Read every value below as a machine-learned estimate of what the stated method would give, not as a calculation or measurement. Some random noise has been added.

[ML-estimated r2SCAN] The work of adhesion (energy per area to part the interface into relaxed surfaces, leaving the impurity where the energy is lower) for W-ended tungsten carbide-type WC(0001) coated with RuAl(110), with 13.0 atoms/nm² of Cl at the boundary (remark: not checked against measurements) is about 1.3 J/m2.
The ML-estimated r2SCAN number for the segregation energy (dopant energy at the best interface site minus that inside the semiconductor) of the P_Si substitutional defect at the interface that SiGe(001) forms with Ca (remark: an idealized interface) is -0.6 eV.
The ML-estimated HSE06 number for the neutral-state binding energy of Sn on the Ga sublattice and the Cr interstitial side by side in zinc-blende GaSb is 0.16 eV.
With ML-estimated HSE06, the pairing energy (isolated neutral defects minus neutral pair, positive if bound) for an extra H atom between lattice sites and Hf on a host lattice site side by side in Si is about 1.2 eV.
The interfacial segregation energy (energy at the preferred interface site, taking the semiconductor interior as zero) that ML-estimated r2SCAN assigns to the PtSi/SiGe(110) heterointerface hosting the Pt interstitial (remark: an idealized interface) is -1.9 eV.
The ML-estimated r2SCAN data give the segregation energy for a single Pt interstitial at the junction of Sc3Si5 and Si(001) (remark: an idealized interface) as -3.7 eV.
System: one Co atom in an interstitial position in the interfacial region of amorphous Y0.8Al0.2O1.5/Si(001) (remark: an idealized interface; a learned potential made the glass); functional: ML-estimated r2SCAN; segregation energy (energy change on moving the dopant from inside the semiconductor to its most stable interface site): -0.3 eV.
ML-estimated r2SCAN | interstitial C at the interface between BaGe (relaxed from COD 2311050) and Si(001) (remark: an idealized interface) | segregation energy | -1.49 eV
ML-estimated HSE06 | the first-neighbour pair formed by Al substituting for Sc and P on the O sublattice in Sc2O3 (Ia-3) | binding energy (neutral pair relative to its separate neutral parts, positive if bound) | about 0.62 eV
Evaluating the relaxed work of adhesion for a layer of CuZn(110) on a substrate of Zr-ended 211 MAX-type Zr2SnC(0001) with 8.2 atoms of N per square nanometre sandwiched between them (remark: not checked against measurements) with ML-estimated r2SCAN gives 1.9 J/m².
The value we adopt for the ML-estimated HSE06 incremental binding energy (separate cluster and interstitial minus the combined complex, all neutral) of the vacancy-dopant cluster As2V in Ge (Fd-3m) after capturing interstitial Fe is 3.1 eV.
At the ML-estimated r2SCAN+rVV10 level, the relaxed work of separation (impurity left on the energetically preferred surface) for the Cr(110)/rock salt-type VC(110) stack with 1.2e15 N atoms per square centimetre between the layers (remark: this method has passed no lab check, and failed one on pairs that react) is 2.8 J/m².
[ML-estimated r2SCAN] The work of separation (relaxed separated slabs minus the joined interface, per unit area, with the impurity on its preferred side) for Pb(001) on Sn-ended 211 MAX-type Zr2SnC(0001) with 9.5e14 Mg atoms per square centimetre trapped beneath the film (remark: not checked against measurements) is 1.0 J/m2.
[ML-estimated HSE06] The pair binding energy (energy of the isolated neutral defects minus that of the neutral pair) for a complex of Cu occupying one Al site and Te substituting for O at nearest-neighbour separation in Al2O3 (R-3c) is 3.0 eV.
For the amorphous ErLaO3/Si(001) heterointerface hosting the Sn_Si substitutional defect (remark: an idealized interface; a learned potential made the glass), the dopant segregation energy (best interface site relative to the semiconductor interior, negative if the interface is preferred) at the ML-estimated r2SCAN level of theory is about -0.5 eV.
For anti-rutile-type Ti2N(111) covered first with 8.6e14 N atoms per square centimetre and then with Ta(110) (remark: not checked against measurements), ML-estimated r2SCAN gives the separation energy per unit area (after relaxation, impurity kept on the side that minimizes the energy) as 2.83 J/m2.
Checked the ML-estimated HSE06 association energy (energy released on pairing, with all species neutral) for a defect pair in AlN with Zr at an interstitial site next to one Mg atom in place of a host Al atom and got 6.36 eV.
